Rough figures, taken from calculations and perturbed at random

approximate HSE06 run on CaF2 in Fm-3m, Na on Ca's site next to Y on Ca's site finished: complex binding energy for neutral defects (positive if bound) = 8.03 eV